ML-r2SCAN with HSE06 band edges gives La4Rh3 on SiGe(110) (remark: this method failed a lab check) a barrier height ΦBn of 0.64 eV.
ML-r2SCAN predicts that the (310) CaCoGa2 surface in Cmcm has a work function φ of 3.63 eV.
ML-r2SCAN gives Mg2(SbO3)(SbO4) in Cm (T = 300 K) a lattice thermal conductivity without isotope scattering of 7.1 W/m-K.
ML-r2SCAN gives Ca3Al2Si3O12 in P2/m a ΔEf of -3.30 eV/atom.
ML-HSE06 with spin-orbit coupling where it matters, over all directions gives Ge3N4 (germanium nitride) in P-6 a me* of 0.265 m₀.
ML-r2SCAN+rVV10 gives K2GeSe3 in P2_1/c a K0 of 17.3 GPa.
ML-r2SCAN+rVV10 with HSE06 band edges gives Ta2Se/1L-MoTe2 (remark: this method failed a lab check) a barrier height ΦBn of 0.30 eV.
ML-r2SCAN+rVV10 predicts that MgTe(11-20) with a MgI2(01-11) overlayer (remark: this method failed a lab check) has an interface separation energy of 0.33 J m⁻².